Q: What does ML-r2SCAN+rVV10 give for ReO3F in P21/c?
A: The hole mass is 7.2 m_e.

Task: estimate the ML-hybrid DFT (HSE06) result for Na4UO5 in I4/m, No. 87.
Answer: electronic permittivity 3.14

Task: estimate the ML model of a dielectric-dependent hybrid + SOC result for Sr0.5Pb0.5Zr0.75Hf0.25O3/SrSnO3 on SrTiO3(001) (remark: this method failed a lab check).
Answer: hole barrier from the first layer into the second 1.70 eV

Task: estimate the ML-hybrid DFT (HSE06) result for SrNb4VO12 in P1, No. 1.
Answer: predicted band gap 1.29 eV

Q: What does ML-hybrid DFT (HSE06) give for CrNi5BO11 in R3m?
A: The predicted band gap is 0.08 eV.

Task: estimate the ML-DFT (r2SCAN) result for Mn at infinite dilution in zirconium in P6_3/mmc, No. 194.
Answer: heat of solution from its element 0.36 eV

Q: What does ML-DFT (r2SCAN) give for niobium tin carbide in P-3m1, No. 164?
A: The plasma frequency is 5.60 eV.

Q: What does ML-r2SCAN+rVV10 give for a neutral Bi vacancy in Sc6BiTe3Se2 in C2/m (Bi-rich)?
A: The defect formation energy is 2.85 eV.

Task: estimate the ML-DFT (r2SCAN) result for the Al7Zn4GaSn4N16(011) surface in P2, No. 3.
Answer: surface energy 1.97 J/m²

Task: estimate the ML-DFT (r2SCAN) result for HfTi2Rh in Immm, No. 71.
Answer: energy of formation -0.47 eV per atom

Q: What does ML-r2SCAN+D4 give for the Np4PuS10(112) surface in I4/m, No. 87?
A: The ionization potential is 5.73 eV.

Task: estimate the ML-r2SCAN+rVV10 result for a-Hf0.58Al0.19Zr0.13Si0.1O1.905 (remark: a learned potential made the glass).
Answer: Young's modulus 141 GPa